Machine-learning estimates, not calculations

formula & theory & remark & work of separation [J m-2] \\
\hline
LaRu$_2$(110) [Fd$\bar{3}$m]/RbIO$_3$(11$\bar{2}$0) [R3m] & ML-estimated r2SCAN+rVV10 & this method failed a lab check: work of separation & 3.01 \\